crystal, space group, method, elastic constant (C33) [GPa]
C13H9ClOS, P21, ML-r2SCAN+rVV10, 18
Ta4Ti6Nb9V6Si15, Cm, ML-r2SCAN, 360
ZnBeO2, P-4m2, ML-r2SCAN, 248
CaPd2CuSn, P4/nmm, ML-r2SCAN, 126
Ti6Co2La, P-3m1, ML-r2SCAN, 139
SrPd3, R-3m, ML-r2SCAN, 180
Ti3VMn2, P4/mmm, ML-r2SCAN, 147
MoSiP2S, P3m1, ML-r2SCAN+rVV10 and r2SCAN, 43
K2Np3Se8, C2/m, ML-r2SCAN+U, 45
CdPdO2, I-42d, ML-r2SCAN+U, 136
HfCuGa2, R-3m, ML-r2SCAN, 227
Ga2Si3Ge9Au2, Pm, ML-r2SCAN, 143